Approximate values from a learned model for real and hypothetical materials.

We ran ML-r2SCAN on V2Co9Zn [P4/mmm] and found that its unscreened intraband plasma energy is 3.58 eV. We ran ML-r2SCAN+rVV10 on ordered Al1.5In2.5VPt15 [P4/mmm] and found that its unscreened intraband plasma energy is 3.39 eV. When Sc5TiIr6 [Immm] is calculated with ML-r2SCAN, the unscreened intraband plasma energy is 4.44 eV. We ran ML-r2SCAN on WCoIr [P4/nmm] and found that its unscreened intraband plasma energy is 4.28 eV. When Zr2AsOS2 [Imm2] is calculated with ML-r2SCAN, the unscreened intraband plasma energy is 2.68 eV. We ran ML-r2SCAN on Fe4GaSn [Cmcm] and found that its unscreened intraband plasma energy is 5.12 eV. We ran ML-r2SCAN on Sc5Sn3Si [P63/mcm] and found that its unscreened intraband plasma energy is 2.18 eV. When Ag7Cu2 [P-31m] is calculated with ML-r2SCAN, the unscreened intraband plasma energy is 8.74 eV. We ran ML-r2SCAN on Ce4ZrCrIr14W14 [Cmmm] and found that its unscreened intraband plasma energy is 3.27 eV. We ran ML-r2SCAN on ScCu4P2 [P42/mnm] and found that its unscreened intraband plasma energy is 3.90 eV. We ran ML-r2SCAN on Ga6Si8Ge4Ru15 [Cm] and found that its unscreened intraband plasma energy is 2.91 eV. When LaAgZn2Al [Imm2] is calculated with ML-r2SCAN, the unscreened intraband plasma energy is 4.93 eV. We ran ML-r2SCAN on Mo2Ru2Sn [P321] and found that its unscreened intraband plasma energy is 3.12 eV. We ran ML-r2SCAN on ordered Ba0.5Ca2.5AlZnSn2 [P-6m2] and found that its unscreened intraband plasma energy is 2.16 eV. When TaRu5Cu2 [I4/mmm] is calculated with ML-r2SCAN, the unscreened intraband plasma energy is 4.87 eV. When Ga7Zn [Fm-3m] is calculated with ML-r2SCAN, the unscreened intraband plasma energy is 10.28 eV. When HfZr16Pd4Ru3 [Cmmm] is calculated with ML-r2SCAN, the unscreened intraband plasma energy is 3.01 eV. When Mg2BiTe [R-3m] is calculated with ML-r2SCAN, the unscreened intraband plasma energy is 4.67 eV. When ErCu7GeBPd4 [P6/mmm] is calculated with ML-r2SCAN, the unscreened intraband plasma energy is 4.32 eV. We ran ML-r2SCAN on CaGa6In4 [P-6] and found that its unscreened intraband plasma energy is 5.51 eV. We ran ML-r2SCAN on Si14RhBi [P4/mmm] and found that its unscreened intraband plasma energy is 3.20 eV. We ran ML-r2SCAN+rVV10 on AgAu2SnTe4 [I-42m] and found that its unscreened intraband plasma energy is 3.03 eV. When LaAu2Zn2 [C2/m] is calculated with ML-r2SCAN, the unscreened intraband plasma energy is 4.98 eV. We ran ML-r2SCAN on VCuSi2 [I-43m] and found that its unscreened intraband plasma energy is 2.14 eV.